These calculated values have been blurred a little, so none is exact.

For reference, the approximate HSE06 + spin-orbit coupling ΔSBH for electrons for Ga_Si in the film at the a-Ni0.50Si0.50/Si interface (sample 3, site 10, neighbors: 7 Ni, 2 Si) is about 0.15 eV.
For a system consisting of a Ti–H defect pair (Ti_Si–H_i) in beta-Si3N4, the approximate r2SCAN meta-GGA E_b for Ti_Si′ + H_i^{•} ⇌ (Ti_Si-H_i)^{×} (positive if bound) is about 0.77 eV.
Based on approximate r2SCAN with HSE06 band edges, the n-type SBH for Ag3In on GaN(000-1) (remark: this method failed its lab check) is estimated at about 2.14 eV.
At the approximate r2SCAN meta-GGA level, the trap level E_t − E_v (-2/-3) for an O–vacancy defect pair (ON–VSi) in sinoite (Si2N2O) (remark: O_N–v_Si(-3) may not be converged; O_N–v_Si can rearrange into a lower defect) is 2.7 eV.
For the In0.5Al0.5P/In0.5Ga0.5P(001) heterostructure with an interfacial P atom replaced by Te (1.55×10¹⁴ atoms/cm²), the segregation energy E_seg from the In0.5Ga0.5P interior expected from approximate r2SCAN meta-GGA is 0.1 eV.
Density functional theory with approximate r2SCAN meta-GGA puts the lowest total energy found for defects 4.54 Å apart minus that of the nearest pair in the -3 charge state for a N–Sr defect pair (NO–SrHf) in monoclinic ordered Hf0.5Zr0.5O2 (Pc, chemically ordered alloy) at -0.1 eV.
